Estimates for ideal, clean interfaces

Formula & Method & Remark & Result \\
\hline
P-6m2 WN(10-10) on P42/mnm SnO2(100) & estimated r2SCAN+rVV10 & this method failed a lab check: work of separation & ideal work of separation (W_sep) 0.6 J m-2 \\
I4/mcm Hf2Si(101) on Cmmm Nb5B6(010) & estimated r2SCAN+rVV10 & - & ideal work of separation (W_sep) 4.34 J m-2 \\
Pm-3m Sc3InN(110) on F-43m ScAuSn(100) & estimated r2SCAN+rVV10 & this method failed a lab check: work of separation & ideal work of separation (W_sep) 2.21 J m-2 \\
hexagonal Pd₂Ge(112̄1)/tetragonal Ta₅Ge₃(110) & estimated r2SCAN+rVV10 & - & ideal work of separation (W_sep) 3.65 J m-2 \\
P63/mmc WSe2(0001) on Pnma Ca2Ge(100) & estimated r2SCAN+rVV10 & - & ideal work of separation (W_sep) 0.65 J m-2 \\
delafossite PtCoO₂(011̄2)/orthorhombic PdSe₂(001) & estimated r2SCAN+rVV10 & this method failed a lab check: work of separation & ideal work of separation (W_sep) 0.98 J m-2 \\
P63/mmc VP(10-10) on Fd-3m LiGa(110) & estimated r2SCAN+rVV10 & - & ideal work of separation (W_sep) 1.71 J m-2 \\
Al(111)/CuAl2-type Ta₂B(101) interface & estimated r2SCAN+rVV10 & this method has passed no lab check, and failed one on pairs that react & separation work 3.69 J m-2 \\